ML-r2SCAN+U gives FeNbO6Zr (P312) an estimated energy gap of 2.60 eV.
ML-HSE06 gives F on S's site in RbHfS2F (P21/m) (remark: further charges may be stable) a (+/0) defect level above the top of the valence band of 2.77 eV.
ML-r2SCAN predicts that Co6Zn2CN (P4/mmm) has a free-carrier plasma frequency of 2.64 eV.
ML-r2SCAN with HSE06 band edges predicts that Al on Si's site in Na2MgSi5O12 (P2/c) (in the growth that favours it most) (remark: further charges may be stable) has an E_form (E_F at midgap) of -0.39 eV.
ML-HSE06 gives F6Fr2ReTl (Fm-3m) an estimated energy gap of 3.09 eV.
ML-r2SCAN+rVV10 predicts that Sr3GaN3(0001) on Pd2Ge(11-21) (remark: this method failed a lab check) has an ideal work of separation of 1.75 J m-2.
ML-r2SCAN gives amorphous SiO2/HfO2 with an oxide layer of 50% Al and 50% Li (remark: a learned potential made the glass; this method failed a lab check; the HfO2 is largely crystalline) a V_t shift of -0.511 V.
ML-r2SCAN+rVV10 predicts that non-crystalline Si–Zr–Al–O–N (15.3 at.% Si, 14.6 at.% Zr, 4.9 at.% Al, 62 at.% O and 3.3 at.% N) (remark: a learned potential made the glass) has a Young modulus of 101 GPa.
ML-r2SCAN gives the (01-15) surface of Cl6K4Mg (R-3c) a ΔE_F* (r2SCAN) of 0.92 eV.
ML-r2SCAN+rVV10 predicts that non-crystalline Ti–In–O (23 at.% Ti, 12.4 at.% In and 64.6 at.% O) (remark: a learned potential made the glass) has a ρ of 4.98 g/cm³.
ML-r2SCAN+rVV10 with HSE06 band edges gives a VTc(100) contact on Ba2TiO4(10-1) (remark: this method failed a lab check) a Schottky barrier to the conduction band of 1.52 eV.
ML-r2SCAN+U and HSE06 gives BaFeO10Zr4 (P21212) a low-frequency dielectric constant of 25.4.
ML-r2SCAN+rVV10 with HSE06 band edges gives Y on Ge's site in MgGeTe2 (R-3m) (remark: further charges may be stable) a (+/0) defect level above the top of the valence band of 0.60 eV.
ML-r2SCAN predicts that B6Hf6Mo4Ti11 (I4mm) has a compression modulus of 154 GPa.
ML-r2SCAN gives Fe9Mg8Nb6Pt13Ti2 (R-3m) a rigidity modulus of 67 GPa.
ML-r2SCAN+rVV10 gives amorphous Sb37P38Se25 (remark: a learned potential made the glass) a ρ of 4.81 g/cm³.